Estimates, from a fitted model

For each compound: ML-estimated bandgap [electron volts]; ML-estimated heat of formation [eV/atom]
BaNi₀.₀₇₁₆Fe₁.₇₁₈₄Se₃ 0.22 -1.08
AlTe₆As₅ 0.73 -0.17
KAl₁.₅Fe₀.₅Br₇ 3.06 -1.38
ZrW₀.₄Mo₁.₆O₈ 3.25 -2.46
HgY₂Se₄ 1.30 -1.58
NaCd4Ga5Se12 2.26 -0.77
P3̄m1 Ag₂Li₄SO₆ 3.48 -1.72
Ba₀.₈₄Sr₀.₁₆O 4.11 -2.88